Source of all values: a machine-learned model estimating the named method's output, not calculations or measurements. Some random noise has been added.

For the first-neighbour pair formed by substitutional Ti on the Cd site and substitutional Br on the Te site in CdTe (F-43m), the neutral-pair binding energy at the ML-HSE06 level of theory is about 0.5 eV.
Here the dopant segregation energy for an extra Zr atom between lattice sites located at the Si(111)/HfRh3 (relaxed from COD 1537856) boundary (remark: an idealized interface) is given by ML-r2SCAN as about -3.2 eV.
For a system consisting of Sn on a host lattice site at an interface site in the ScPd3 (relaxed from COD 1523568)/Si(111) stack (remark: an idealized interface), the ML-r2SCAN segregation energy is -0.5 eV.
Property: pair binding energy; system: a defect pair in Ge with substitutional Hf next to the Au interstitial (remark: all defects neutral); ML-HSE06 value: 2.66 eV.
For IrO2(101) (rutile structure) covered first with O at a dose of 6.1e14 cm^-2 and then with Rh(111) (remark: not checked against measurements), the ML-r2SCAN relaxed separation work (lower of the values for leaving the impurity on the film or on the substrate) is 1.5 J/m².
The value we adopt for the ML-r2SCAN segregation energy (best interface site versus semiconductor bulk, negative values favour pile-up) of substitutional Bi on the Si site at an interface site in the Y/Si(111) stack (remark: an idealized interface) is -2.2 eV.
For Mo occupying one Si site in the first coordination shell of the P_Si substitutional defect in Si (remark: all defects neutral), ML-HSE06 gives the defect-defect binding energy as about 1.61 eV.
Based on ML-r2SCAN, the relaxed work of separation (cost per unit area of detaching the film, with the impurity on the more favourable face) for the Pb(001)/molybdenum disilicide-type WSi2(110) boundary decorated with H at a dose of 5.0e14 cm^-2 (remark: not checked against measurements) is estimated at about 0.57 J/m2.
The ML-HSE06 functional places the neutral-pair binding energy (positive when the pair is more stable than its separate neutral parts) for an extra Pt atom between lattice sites and Y occupying one Ga site in adjacent positions in the wurtzite GaN lattice at about 0.55 eV.
For reference, the ML-r2SCAN dopant segregation energy (positive if the dopant prefers the semiconductor interior to every interface site) for interstitial Co in the interfacial region of amorphous Al0.5Ca0.5O0.91N0.23/Si3Ge(001) (remark: an idealized interface; a learned potential made the glass) is -0.62 eV.
The interface segregation energy (lowest-energy interface site minus semiconductor bulk site) that ML-r2SCAN assigns to an extra W atom between lattice sites in the interfacial region of Rh/Ge(110) (remark: an idealized interface) is about -4.3 eV.
For Ta(110)/Al2O3(11-20) (corundum structure) with 1.1e15 C atoms per square centimetre between film and substrate (remark: not checked against measurements), ML-r2SCAN gives the relaxed adhesion energy (work per area to split the interface, minimized over which surface keeps the impurity) as 1.1 J/m².
If you need the impurity-modified work of separation for the Rh(111)/corundum-type Al2O3(0001) junction incorporating 2.6 atoms/nm² of H (remark: this method failed a lab check: a work of adhesion's change between two substrates), ML-r2SCAN+rVV10 gives about 1.3 J/m2.
